# Properties predicted by machine learning for real and hypothetical materials

We ran ML-r2SCAN meta-GGA on the (211) facet of IrCe (space group No. 221) and found that its work function Φ is 2.81 eV.

We ran ML-r2SCAN meta-GGA on the (211) facet of Ga₂Zr₃ (space group No. 127) and found that its work function Φ is 3.91 eV.